{"compound": "Zr3SnC", "space_group": "Pm-3m", "method": "ML-r²SCAN+rVV10", "bulk elastic modulus [GPa]": 145}
{"compound": "Sc2ZrZn9", "space_group": "R-3m, #166", "method": "ML-r2SCAN meta-GGA", "bulk elastic modulus [GPa]": 101}
{"compound": "HoHf3ZrSc3As8", "space_group": "P1, #1", "method": "ML-r2SCAN meta-GGA", "bulk elastic modulus [GPa]": 108}
{"compound": "BaAg2ZnAl", "space_group": "I-4m2", "method": "ML-r2SCAN meta-GGA", "bulk elastic modulus [GPa]": 52}
{"compound": "W3Re2SiN", "space_group": "Fd-3m, #227", "method": "ML-DFT (PBEsol)", "bulk elastic modulus [GPa]": 348}
{"compound": "BiGeTe3", "space_group": "P-31m, #162", "method": "ML-r2SCAN meta-GGA", "bulk elastic modulus [GPa]": 16.1}
{"compound": "Sr2CuRuO6", "space_group": "Pmma, #51", "method": "ML-r2SCAN meta-GGA", "bulk elastic modulus [GPa]": 140}
{"compound": "AgBiF4", "space_group": "Cmc21, #36", "method": "ML-r2SCAN meta-GGA", "bulk elastic modulus [GPa]": 41.0}
{"compound": "Cu9Pt2PbO12", "space_group": "P1, #1", "method": "ML-r²SCAN+U", "bulk elastic modulus [GPa]": 137}
{"compound": "Hf2Sb3Ru", "space_group": "P63/mmc", "method": "ML-r2SCAN meta-GGA", "bulk elastic modulus [GPa]": 116}
{"compound": "Ba2Au6Sn3", "space_group": "C2/c, #15", "method": "ML-r2SCAN meta-GGA", "bulk elastic modulus [GPa]": 65}
{"compound": "Ti5NbN8", "space_group": "F-43m, #216", "method": "ML-r2SCAN meta-GGA", "bulk elastic modulus [GPa]": 244}
{"compound": "Sr2CaAsO6", "space_group": "Fd-3m", "method": "ML-r2SCAN meta-GGA", "bulk elastic modulus [GPa]": 124}
{"compound": "Ta3NbNi3", "space_group": "P6/mmm, #191", "method": "ML-r2SCAN meta-GGA", "bulk elastic modulus [GPa]": 225}
{"compound": "Co5Sr3(AsTe4)6", "space_group": "P1, #1", "method": "ML-r²SCAN+U", "bulk elastic modulus [GPa]": 26.5}
{"compound": "Th3Mn2GePd7Rh3", "space_group": "F-43m, #216", "method": "ML-r²SCAN+rVV10", "bulk elastic modulus [GPa]": 156}